# Properties predicted by machine learning for materials that may not exist

crystal, space group, case, method, remark, result
ZnS, F-43m, "neutral Zn vacancy, Zn-rich", ML-r²SCAN+rVV10, -, defect formation energy 4.71 eV
monolayer SnS2 on Ti3C2Cl2, -, -, ML-r²SCAN+rVV10 with HSE06 band edges, this method failed a lab check, electron Schottky barrier 0.25 eV
a-ZrO2 covered by CrAl, -, -, ML-DFT-r2SCAN, a learned potential made the glass, unrelaxed work of adhesion 2.16 J m⁻²
Na2Si2O7, C2/m, -, ML-r²SCANh, -, static relative permittivity 5.32
AlSb2, P21/c, "(011) surface, from the bulk band edges", ML-DFT-r2SCAN, -, VBM depth below vacuum 4.64 eV
InGaN (In fraction 0.125)–In0.0625Al0.6875Ga0.25N heterointerface on AlN(0001), -, -, ML-HSE06 with spin–orbit coupling, this method failed a lab check, conduction band offset Ec(In0.0625Al0.6875Ga0.25N) − Ec(In0.125Ga0.875N) 1.00 eV
InGaP (In fraction 0.8125)–Al0.5Ga0.5As0.25Sb0.75 heterointerface on In0.5Al0.5As0.75Sb0.25(001), -, -, ML-HSE06 with spin–orbit coupling, this method failed a lab check, conduction band offset Ec(Al0.5Ga0.5As0.25Sb0.75) − Ec(In0.8125Ga0.1875P) 0.76 eV
Hf6Al3Sn3Ge4Ir2, P4/mmm, -, ML-DFT-r2SCAN, -, G 62 GPa
W2FeC2, P4/mbm, "single Fe ↔ W site swap, charge: 0", ML-DFT-r2SCAN, -, formation energy of a pair of neighbouring anti-site defects 1.36 eV
Al (001) deposited on α-cristobalite-type SiO2 (001), -, -, ML-r²SCAN+rVV10 with HSE06 band edges, -, electron Schottky barrier 2.78 eV
single-layer MoSi2N4 in contact with IrO2 (110), -, -, ML-r²SCAN+rVV10, -, rigid work of separation 0.51 J m⁻²
amorphous Fe53Co19Ta28, -, -, ML-DFT-r2SCAN, a learned potential made the glass, formation energy E_f 0.10 eV per atom
Li2Cr3HfI8, R-3m, -, ML-DFT-HSE06, -, predicted band gap 0.82 eV
Y2(CO3)3, I213, N on O's site, ML-DFT-HSE06, further charges may be stable, (0/+1) level relative to the valence band maximum 2.49 eV
a-SiO2/a-HfO2 (oxide layer: 75% Y + 25% Ra), -, -, ML-DFT-r2SCAN, a learned potential made the glass; this method failed a lab check; the HfO2 is largely crystalline, ΔVT -0.636 V
CaHgSb4Se12, P-1, -, ML-r²SCAN+rVV10, -, hole mass 1.63 m0